Approximate values: calculated results with some random noise added.

The approximate r2SCAN (VASP, relaxed) result for the segregation energy relative to the bulk of Sb in a void of the film (site 1, with 3 Ti, 4 Ge and 4 Si as neighbours) at a contact of amorphous Ti0.50(Si,Ge)0.50 on Si0.5Ge0.5, sample 21 is about -0.39 eV.
Note that the approximate PBE0 complex binding energy for $\mathrm{V_{La}}$′′′ + $\mathrm{V_{O}}^{×}$ → ($\mathrm{V_{La}}$-$\mathrm{V_{O}}$)′′′ (> 0 is attractive) for a vacancy of La next to a vacancy of O in hexagonal La2O3 (P-3m1) is about -0.8 eV.
Q: What is the approximate HSE06 change in the band offsets of In$_{0.5}$Al$_{0.5}$As relative to In$_{0.5}$Ga$_{0.5}$As for substitutional O on the As site at the In$_{0.5}$Al$_{0.5}$As/In$_{0.5}$Ga$_{0.5}$As(001) interface (areal density 1.44 × 10¹⁴ cm⁻²)? A: about 0.0 eV.
Next is Li on Mg's site next to a vacancy of O in MgO (Fm-3m), where approximate HSE06 puts the charge-state transition level (0/−) under the CBM at 2.0 eV.
The vacancy formation energy for vacancy-assisted diffusion of substitutional Al on Ru sites in hcp ruthenium metal (P6$_3$/mmc, No. 194), according to approximate r2SCAN, is 3.21 eV.
If approximate r2SCAN+rVV10 is used for Pnma PdSi(011) on P21/m NbSe3(10-2), the resulting ideal work of separation is 0.72 J/m^2.
For a system consisting of a P-vacancy complex in diamond-cubic germanium, the approximate HSE06 complex binding energy for $\mathrm{P_{Ge}}^{•}$ + $\mathrm{V_{Ge}}$′′′′ → ($\mathrm{P_{Ge}}$-$\mathrm{V_{Ge}}$)′′′ (> 0 is attractive) is 1.68 eV.
If you need the complex binding energy for neutral defects (> 0 is attractive) for substitutional S on the O site next to Li in an interstitial position in beta-gallia (C2/m, No. 12), approximate HSE06 gives about -0.06 eV.
The approximate r2SCAN result for the migration barrier ΔE$_m$ in all three dimensions (upper limit) of migration of the F interstitial in 4H-carborundum (P6$_3$mc, No. 186, q=+1) is about 2.16 eV.
With exchange and correlation described by approximate HSE06, the change in the band offsets of In$_{0.5}$Al$_{0.5}$As relative to In$_{0.5}$Ga$_{0.5}$As for substitutional Sb on the As site at the In$_{0.5}$Al$_{0.5}$As/In$_{0.5}$Ga$_{0.5}$As(001) interface (areal density 1.44 × 10¹⁴ cm⁻²) is 0.0 eV.
